Estimates, from a fitted model

# ML-estimated electron affinity [electronvolts]; ML-estimated melting temperature [K]
InGa2Se3, 4.36 1021
SnH6NCl3O, 2.80 461
Ia-3 Co2O3, 4.30 1805
PbBr4, 4.95 394
CH6NGeCl3, 2.88 358
C2/c NaPt2Br5, 4.49 705
RbSnCl3, 2.70 546
Cs0.4K0.6Br, 0.59 926
Zn0.74Mg0.26O, 4.00 2132
GeH5CI3N2, 3.87 535
Mg2AlRhS5, 4.22 1485
CsPdCl3, 4.01 748
YCl2.85F0.15, 2.59 973
Rb0.75K0.25Cl, 0.45 943
Ba3Te3PtSe2, 3.18 1463
GeS0.61Te0.39, 4.00 838